compound & space group & functional & remark & result \\
\hline
SrSbO$_2$I & Cmcm & ML-r²SCAN & - & r2SCAN gap without the coupling 3.24 eV \\
Zn$_5$CoSb$_6$Pt$_9$Rh$_3$ & Pmm2 & ML-r²SCAN & - & elastic constant (C66) 51.4 GPa \\
Y$_2$Si$_2$O$_7$(110)–Ag(001) interface & - & ML-r2SCAN+rVV10 & - & spacing 2.34 Å \\
In$_2$TeS & P-6m2 & ML-r2SCAN+rVV10 and r2SCAN & - & largest shear d 1.63 pC/N \\
Sb$_2$Al$_2$SnSi & I-4m2 & ML-r²SCAN & - & formation energy with spin-orbit coupling -0.08 eV/atom \\
Rb$_2$ZrCl$_6$ & P-4m2 & ML-r2SCAN+rVV10 & - & predicted least direct gap 3.95 eV \\
a-Hf-Zr-Ti-O (cation ratio Hf:Zr:Ti = 68:16:16) & - & ML-r2SCAN with HSE06's shift & a learned potential made the glass; this method failed a lab check & refractive index at 633 nm 2.158 \\
FrNaTeCl$_6$ & P312 & ML-r2SCAN+rVV10 & - & volume 33.9 Å³/atom \\